Surrogate-model predictions for real and hypothetical materials (not calculations):

Task: estimate the ML-r²SCAN result for the (102) surface of Hg3BeTe4 (I-42m).
Answer: surface formation energy 0.2 J m⁻²

Q: What does ML-r²SCAN give for the (107) surface of Bi3 Ge2 Sn2 (I4/mmm)?
A: The surface formation energy is 0.3 J m⁻².